# Predictions of a model fitted to DFT for known or invented materials (not simulated directly)

ML-r²SCAN gives gallium nitride (10-10) covered by TiRe an interfacial energy σ of 0.98 J/m².